Machine-learning estimates, not calculations

{"formula": "wurtzite GaN", "case": "Mn on Ga's site next to Y on Ga's site", "xc": "ML-estimated HSE06", "binding energy (positive if they attract) (Mn_Ga(+1) + Y_Ga(0) → Mn_Ga–Y_Ga(+1)) [eV]": 0.26}